# Predictions of a model fitted to DFT for possibly hypothetical materials

Formula	Symmetry	Method	Remark	top zone-centre optical mode [cm^-1]
La3YSc4O12	Pm	ML-r²SCAN+U	without LO-TO splitting	668
orthorhombic PtAuAsS2	Cmc21	ML-HSEsol	without LO-TO splitting	392
orthorhombic CaSrAl4O8	Imm2	ML-DFT (r2SCAN)	without LO-TO splitting	925
triclinic KAlTiO4	P-1	ML-DFT (r2SCAN)	without LO-TO splitting	946
Ag2InAlO4	P312	ML-r²SCAN+U	without LO-TO splitting	707
orthorhombic Mg2SiO4	Pnma	ML-r²SCAN0	without LO-TO splitting	1020
tetragonal YBi3PtSe3	P4/nmm	ML-r²SCAN+rVV10	without LO-TO splitting	196
monoclinic LiYO2	P21/c	ML-DFT-PBEsol	without LO-TO splitting	623
orthorhombic P4SN6	Pnnm	ML-DFT (r2SCAN)	without LO-TO splitting	1403
rhombohedral ordered Mg0.5Cd0.5O	R-3m	ML-DFT (r2SCAN)	without LO-TO splitting	524
Ta5Ge3	I-43m	ML-DFT (r2SCAN)	without LO-TO splitting	284
tetragonal Y2SiO6	P42/mnm	ML-DFT (r2SCAN)	without LO-TO splitting	895
Rb3Bi2NpS6	C2/m	ML-r²SCAN+rVV10	without LO-TO splitting	263
cubic Ba2BiInO6	Pn-3	ML-DFT (r2SCAN)	without LO-TO splitting	672
monoclinic K2Hf6O13	C2/m	ML-DFT (r2SCAN)	without LO-TO splitting	841
tetragonal La14Be15Cu7P23	P42/mbc	ML-DFT (r2SCAN)	without LO-TO splitting	557